Calculated results with some random noise added

Within approximate HSE06, Hf at a site normally held by Ge paired with the N_O substitutional defect at nearest-neighbour distance in α-quartz GeO2 (P3121) is found to have a 0/-1 ionization level above the VBM of 4.07 eV.

Scandium at an aluminum site paired with yttrium replacing an aluminum atom in wurtzite AlN (P63mc) was studied in approximate HSE06, where its transition level above valence band (+1/0) equals 0.36 eV.

Within approximate HSE06, the C_O substitutional defect adjacent to the Mg_Al substitutional defect in alpha-Al2O3 (remark: C_O–Mg_Al(-3) has rearranged away from the named sites) is found to have a location of ε(-2/-3) above the valence band edge of 4.99 eV.

N occupying one O site and an interstitial F atom side by side in monoclinic ZrO2 (P21/c) was studied in approximate HSE06 (remark: N_O–F_i(0) can rearrange into a lower defect; N_O–F_i can rearrange into a lower defect), where its thermodynamic 0/-2 level above the valence band equals 2.58 eV.

Within approximate HSE06, B on C's site in 4H-SiC is found to have a transition level above valence band (+1/0) of 0.13 eV.

Within approximate HSE06, N occupying one O site with the Mg-on-Hf substitution as its nearest neighbour in monoclinic HfO2 (remark: Mg_Hf–N_O(+3) has rearranged away from the named sites) is found to have a ε(+3/+2) referenced to the valence band edge of 1.57 eV.

Within approximate HSE06, the C_N-F_i complex in wurtzite GaN (P63mc) (remark: C_N–F_i can rearrange into a lower defect) is found to have a transition level above valence band (0/-2) of 1.73 eV.

Within approximate HSE06, F on the O sublattice next to N on the O sublattice in crystalline InGaZnO4, with Ga and Zn ordered in rows (remark: F_O–N_O(+4) may not be converged) is found to have a position of the +4/+3 level above the VBM of 0.53 eV.

La on Zr's site next to Ti on Hf's site in HfZrO4 (Pc) (an ordered alloy) was studied in approximate HSE06 (remark: the host may rearrange around La_Zr–Ti_Hf(+1)), where its transition level for +1/0 relative to the VBM equals 0.59 eV.

Within approximate HSE06, a nearest-neighbor pair of a vacant Mg site and Al substituting for Mg in MgO (Fm-3m) is found to have a transition level above valence band (+1/0) of 0.43 eV.

One P atom in place of a host Si atom and a single N vacancy on neighbouring sites in beta-Si3N4 (P63/m) was studied in approximate HSE06 (remark: P_Si–v_N can rearrange into a lower defect), where its location of ε(+2/0) above the valence band edge equals 2.3 eV.